At the ML-r2SCAN+rVV10 level, Cs₄Zr₅Re₂O₁₉ in P2₁2₁2₁ shows a shear modulus μ of 27.0 GPa.
According to ML-r2SCAN+rVV10 with HSE06 band edges, monolayer Sb2Te3 on HfTe2 (remark: this method failed a lab check) has an n-type SBH of 0.36 eV.